Estimates, from a fitted model

# ML-estimated Young modulus [GPa]; ML-estimated Debye temperature θ_D [kelvin]; ML-estimated volume per atom [Å³]; ML-estimated bulk modulus B [gigapascals]
Sc2BaAl2O7: 179 547 12.62 127
NdMn1.8Co0.2Si2: 178 428 16.69 107
Nb11.75Co1.25: 144 301 17.31 188
Cd3Zr2O7: 155 419 12.75 161
La0.41Ho2.59NbO7: 194 435 13.36 138
Au15CoIn3: 76 155 17.31 135
CrSb3: 101 247 23.6 71
Sr(HO)2: 48.4 337 11.96 31.8
Mg2.8Be0.2Sb1.5Bi0.49Te0.01 (P-3m1): 40.1 209 26.1 42.9
ScB4C3: 303 929 8.49 161
Ti3AlCSc: 193 523 15.78 121
Zr3Zn2: 128 304 19.67 101
Ru7Ni6 (R-3m): 317 465 12.46 249
EuNb3Si4: 224 409 17.44 140
Ti2N2O: 241 628 11.14 197
NbF: 124 329 14.62 106
TiZnNi2Ge2: 183 384 13.96 142
Ca0.04Ce0.96: 30.4 135 33.5 20.9
As0.18V0.82: 230 481 13.68 175
Ca7Cu44Pt23: 140 286 14.37 149
SrRu0.95Pt0.05O3: 158 400 12.10 181
Al0.8Ni6.32W0.8272Ta0.0528 (Pm-3m): 245 415 11.50 212
H3Si: 11.2 254 13.81 4.76
Ti0.92Mo0.08C0.91 (Fm-3m): 462 888 10.61 243
LiNi2Ge: 126 354 11.26 138
VZnTe2As2: 78 243 22.6 50.1
Sm2Hf2O7: 235 459 13.51 175
Ta0.27Fe0.73: 253 386 12.81 210
Pt0.7Rh0.3 (Fm-3m): 230 300 14.66 272
BaMg2Sb2O8 (R-3): 138 414 12.72 92
Ce2SnC: 85 227 24.9 66
HfFePt: 203 275 15.80 193